amorphous Ge43Te32Se25 by ML-r2SCAN+rVV10 (remark: a learned potential made the glass) → bond length averaged over all bonds 2.584 Å
Fe-Y-P glass (25 at.% Y and 13 at.% P, balance Fe) by ML-DFT (r2SCAN) (remark: a learned potential made the glass) → bond length averaged over all bonds 2.812 Å